{"formula": "tetragonal NbAs(001)/antiferroelectric PbZrO₃(001) interface", "xc": "ML-r2SCAN+rVV10 with HSE06 band edges", "remark": "this method failed a lab check", "n-type barrier height [eV]": 0.38}
{"formula": "BaFeOS", "sg": "P6₃mc, No. 186", "xc": "ML-r²SCAN", "average electron effective mass [m₀]": 1.72}
{"formula": "orthorhombic perovskite GdGaO₃(001)/t-HfO₂(100) junction", "xc": "ML-r2SCAN+rVV10 with HSE06 band edges", "remark": "4f levels left out", "valence band lineup (film measured from the substrate) [eV]": -0.21}
{"formula": "Rb2MoOCl5", "sg": "I4mm", "xc": "ML-r2SCAN+U", "bulk modulus [GPa]": 14.2}
{"formula": "C₂TiW(101̄4) slab", "sg": "R3̄m, No. 166", "xc": "ML-RPBE", "RPBE adsorption energy of H [eV]": 0.09}
{"formula": "In0.75Al0.25As0.8125P0.1875/GaAs0.8125Sb0.1875 on AlSb(110)", "xc": "ML-HSE06 + SOC", "remark": "this method failed a lab check", "conduction band lineup (second layer measured from the first layer) [eV]": -0.27}
{"formula": "Cs3Bi2Br6F3", "sg": "P-3m1", "xc": "ML-HSE", "formation enthalpy [eV per atom]": -1.72}
{"formula": "Mn₃O₆Sc", "sg": "P1, No. 1", "xc": "ML-r2SCAN+U", "mh* [m₀]": 3.4}